A fitted model's guesses for possibly hypothetical materials (not simulated directly).

Crystal, Space group, Theory, Result
Mg₂TiAl₂V₂Sn, "P6₃/mmc, hexagonal", ML-DFT-r2SCAN, Drude plasma energy ħΩ_p 1.91 eV
Zr2AuO, Cmcm, ML-DFT-r2SCAN, Drude plasma energy ħΩ_p 3.35 eV
Sc₄SiC₂Sb, "P-6m2, hexagonal", ML-DFT-r2SCAN, Drude plasma energy ħΩ_p 4.60 eV
Ca2Ga3, Cmcm, "ML-r2SCAN, from the Fermi surface", mean free-carrier plasma frequency ωpl 3.32 eV
FePt₃, "Pmmn, orthorhombic", ML-DFT-r2SCAN, Drude plasma energy ħΩ_p 4.58 eV
MgRu₂Se₅, "P6₃/mmc, hexagonal", ML-r2SCAN+rVV10, Drude plasma energy ħΩ_p 1.76 eV
Y₆Ge₂As₃Te, "C2/m, monoclinic", ML-r2SCAN+rVV10, Drude plasma energy ħΩ_p 2.63 eV
Ag₂Zn₃O₄, "P1, triclinic", ML-DFT-r2SCAN, Drude plasma energy ħΩ_p 0.70 eV